Learned estimates of DFT results for materials that may not exist

an ML model of a dielectric-dependent hybrid with spin–orbit coupling run on La₀.₅Bi₀.₅InO₃/Sr₀.₅Pb₀.₅HfO₃ interface, pseudomorphic on LaIn₀.₅Lu₀.₅O₃(001) (remark: this method failed a lab check) finished: band offset CBM(second layer) − CBM(first layer) = 0.5 eV
an ML model of a dielectric-dependent hybrid with spin–orbit coupling run on β-Al₀.₇₅In₀.₂₅GaO₃/β-Al₀.₇₅In₀.₅Ga₀.₇₅O₃ interface, pseudomorphic on β-Al₀.₅Ga₁.₅O₃(001) (remark: this method failed a lab check) finished: band offset CBM(second layer) − CBM(first layer) = -0.4 eV
an ML model of a dielectric-dependent hybrid with spin–orbit coupling run on SrHf0.5Ti0.5O3/PbHfO3 on YInO3(001) (remark: this method failed a lab check) finished: band offset CBM(second layer) − CBM(first layer) = -0.3 eV
an ML model of a dielectric-dependent hybrid with spin–orbit coupling run on NaTaO3/KTaO3 on YAl0.25Lu0.75O3(001) (remark: this method failed a lab check) finished: band offset CBM(second layer) − CBM(first layer) = -0.4 eV